A fitted model's guesses for known or invented materials (not simulated directly).

| Crystal | Functional | Remark | Work of interfacial separation [J/m^2] |
|---|---|---|---|
| tetragonal Zr2Si(101) deposited on monoclinic Bi2In4S9(001) | ML-r²SCAN+rVV10 | this method failed a lab check | 2.43 |
| cubic Fe(100) deposited on tetragonal CuGaSe2(101) | ML-r²SCAN+rVV10 | this method failed a lab check | 1.81 |
| trigonal Si3N4(10-10) deposited on tetragonal TiAlN2(110) [rock salt (100)] | ML-r²SCAN+rVV10 | this method failed a lab check | 2.55 |
| orthorhombic NiSi(001) deposited on cuprite Cu2O(110), lattice match 2 | ML-r²SCAN+rVV10 | this method failed a lab check | 2.56 |
| cubic Mg3P2(110) deposited on tetragonal AlInAs2(112) [zincblende (110)] | ML-r²SCAN+rVV10 | this method failed a lab check | 1.62 |
| Pm-3m ScAl3(111) on P42/mnm GeO2(110), fit 3 | ML-r²SCAN+rVV10 | this method failed a lab check | 1.79 |
| α-GaGeTe(0001) deposited on hexagonal Ru(0001) | ML-r²SCAN+rVV10 | this method failed a lab check | 1.45 |
| R-3m HgIn(11-20) on Cmcm Ta3N5(001) | ML-r²SCAN+rVV10 | this method failed a lab check | 1.19 |
| hexagonal Mo2GaC(0001) deposited on L12 TmIn3(110), lattice match 4 | ML-r²SCAN+rVV10 | this method failed a lab check | 3.25 |
| Fd-3m Lu2Sn2O7(110) on R-3m SnSb2Te4(0001) | ML-r²SCAN+rVV10 | this method failed a lab check | 0.28 |
| zircon-type HfSiO4(100) deposited on tetragonal CuInS2(110) | ML-r²SCAN+rVV10 | this method failed a lab check | 0.79 |
| hexagonal AlB2(10-12) deposited on cubic SrN2O6(111) | ML-r²SCAN+rVV10 | this method failed a lab check | 3.27 |
| F-43m ZnSe(110) on I41/a BaWO4(001) | ML-r²SCAN+rVV10 | this method failed a lab check | 0.50 |
| SiO2(100) (P41212) deposited on tetragonal AgAuF4(101) | ML-r²SCAN+rVV10 | this method failed a lab check | 2.07 |
| tetragonal Cu2WS4(001) deposited on cubic ZnSe(110) | ML-r²SCAN+rVV10 | this method failed a lab check | 0.24 |
| Pnma Ni2Si(001) on Fm-3m Cu(111), fit 3 | ML-r²SCAN+rVV10 | this method failed a lab check | 3.42 |